Surrogate-model predictions

Q: What does ML-predicted r²SCAN+rVV10 give for the Bi2GeO5(100)/zinc gallium selenide (100) interface?
A: The work of separation is 0.42 J/m².

Q: What does ML-predicted r²SCAN+rVV10 give for the lithium cobalt oxide (10-14)/HfPdSn(100) interface?
A: The work of separation is 1.47 J/m².

Q: What does ML-predicted r²SCAN+rVV10 give for Fm-3m Pb(111) on F-43m InSb(110) (remark: this method failed a lab check: work of separation)?
A: The work of separation is 0.67 J/m².

Q: What does ML-predicted r²SCAN+rVV10 give for the praseodymium oxyiodide (001)/ruthenium diselenide (100) interface?
A: The work of separation is 0.56 J/m².

Q: What does ML-predicted r²SCAN+rVV10 give for lanthanum(001) on top of C54-structured titanium disilicide (111) (remark: this method has passed no lab check, and failed one on pairs that react)?
A: The work of separation is 2.65 J/m².

Task: estimate the ML-predicted r²SCAN+rVV10 result for aluminum(111) on top of nickel germanide (011) (remark: this method has passed no lab check, and failed one on pairs that react).
Answer: work of separation 1.96 J/m²

Q: What does ML-predicted r²SCAN+rVV10 give for the LaNi2(111)/Cs2HgO2(001) interface (remark: this method failed a lab check: work of separation)?
A: The work of separation is 0.79 J/m².

Task: estimate the ML-predicted r²SCAN+rVV10 result for the FeCo(110)/CuBSe2(110) interface (remark: this method failed a lab check: work of separation).
Answer: work of separation 2.02 J/m²